Machine-learning estimates, not calculations

ML-r2SCAN+rVV10 gives niobium nitride (100) [Fm-3m] on a niobium gallium carbide (0001) [P63/mmc] substrate a work of separation of 3.32 J/m^2. ML-r2SCAN+rVV10 gives diniobium carbide (100) [Pnma] on a CaSnF6 (11-20) [R-3] substrate (remark: this method failed a lab check: work of separation) a work of separation of 2.94 J/m^2. ML-r2SCAN+rVV10 predicts that Pm-3m Ti3InN(111) on R-3m SnSb2Te4(0001) (remark: this method failed a lab check: work of separation) has a work of separation of 1.76 J/m^2. ML-r2SCAN+rVV10 predicts that neodymium antimonide (100) [Fm-3m] on a lead telluride (110) [Fm-3m] substrate (remark: this method failed a lab check: work of separation) has a work of separation of 0.65 J/m^2. ML-r2SCAN+rVV10 gives platinum diarsenide (110) [Pa-3] on a SrBi2O4 (100) [C2/m] substrate a work of separation of 0.52 J/m^2. ML-r2SCAN+rVV10 predicts that holmium monosulfide (100) [Fm-3m] on a molybdenum phosphide (0001) [P-6m2] substrate has a work of separation of 2.64 J/m^2. ML-r2SCAN+rVV10 gives Fm-3m Ni(100) on Pnma BiCuS2(001) (remark: this method failed a lab check: work of separation) a work of separation of 2.48 J/m^2. ML-r2SCAN+rVV10 predicts that Pt2Ge3 (100) [Pnma] on a manganese bismuth (10-10) [P63/mmc] substrate has a work of separation of 1.89 J/m^2. ML-r2SCAN+rVV10 gives rhodium (111) [Fm-3m] on a strontium dialuminate (100) [C2/c] substrate (remark: this method failed a lab check: work of separation) a work of separation of 1.01 J/m^2. ML-r2SCAN+rVV10 gives the dititanium nitride (110)–indium (101) interface (remark: this method has passed no lab check, and failed one on pairs that react) a work of separation of 2.73 J/m^2. ML-r2SCAN+rVV10 gives NdHg (110) [Pm-3m] on a SrBi2O4 (100) [C2/m] substrate (remark: this method failed a lab check: work of separation) a work of separation of 1.02 J/m^2. ML-r2SCAN+rVV10 predicts that iridium (111) [Fm-3m] on a Ca4P2O (101) [I4/mmm] substrate (remark: this method failed a lab check: work of separation) has a work of separation of 2.28 J/m^2.